ZnIn2TeSe3 (P1), magnesium at the indium position, Δμ at the growth limit of lowest defect ΔHf; ML-r2SCAN+rVV10 with HSE06 band edges (remark: further charges may be stable); midgap formation energy 0.68 eV
InP (P63mc), Sn on In's site, in the growth that favours it most; ML-r2SCAN+rVV10 with HSE06 band edges (remark: further charges may be stable); midgap formation energy -0.01 eV
Ca5Pt2O9 (P321), oxygen vacancy, Δμ at the growth limit of lowest defect ΔHf; ML-r2SCAN with HSE06 band edges (remark: further charges may be stable); midgap formation energy 1.56 eV
Si2ON2 (Cmc21), interstitial calcium; an ML model of the study of a defect (r2SCAN, against HSE06's band edges) (remark: further charges may be stable); formation energy of the defect with the Fermi level at mid-gap, under growth conditions that favour it 2.28 eV
AgHg2BTe4 (I-42m), interstitial hydrogen; an ML model of the study of a defect (r2SCAN, against HSE06's band edges) (remark: further charges may be stable); formation energy of the defect with the Fermi level at mid-gap, under growth conditions that favour it 1.40 eV
Y2O3 (C2/m), oxygen self-interstitial, Δμ at the growth limit of lowest defect ΔHf; ML-r2SCAN with HSE06 band edges (remark: further charges may be stable); midgap formation energy 0.81 eV
Ca2C3 (Pnnm), calcium vacancy, Δμ at the growth limit of lowest defect ΔHf; ML-r2SCAN with HSE06 band edges (remark: further charges may be stable); midgap formation energy 3.09 eV
Al2W3N6 (Cmcm), aluminum vacancy, Δμ at the growth limit of lowest defect ΔHf; ML-r2SCAN with HSE06 band edges (remark: further charges may be stable); midgap formation energy 0.29 eV
As2SSe2 (R3m), S on As's site, in the growth that favours it most; ML-r2SCAN+rVV10 with HSE06 band edges (remark: further charges may be stable); midgap formation energy 0.81 eV
CdInSbTe (R3m), germanium at the antimony position, Δμ at the growth limit of lowest defect ΔHf; ML-r2SCAN+rVV10 with HSE06 band edges (remark: further charges may be stable); midgap formation energy 0.52 eV
ordered Hf0.5Ti0.5O2 (P2/c), dysprosium at the hafnium position, Δμ at the growth limit of lowest defect ΔHf; ML-r2SCAN with HSE06 band edges (remark: further charges may be stable); midgap formation energy 0.36 eV
K2SnSe2 (P21/c), molybdenum at the tin position; an ML model of the study of a defect (r2SCAN+rVV10, against HSE06's band edges, with one trapped carrier's self-interaction removed) (remark: further charges may be stable); formation energy of the defect with the Fermi level at mid-gap, under growth conditions that favour it 2.25 eV